Sc₃Ge₂Zn (P3̄m1, no. 164); ML-DFT-r2SCAN; average volume per atom 19 Å^3/atom
Rb8As2Te (Immm); ML-r²SCAN+rVV10 shifted to the HSE06 gap; direct-transition absorption coefficient α(589 nm) 12 per μm
Sc₂IrRhGa (Imm2, no. 44); ML-DFT-r2SCAN; mean sound speed 2.6 km s⁻¹
Rb₄Co₂Ti₂N₇ (P1̄, no. 2); ML-DFT-r2SCAN; site magnetic moment (max.) 1.8 μB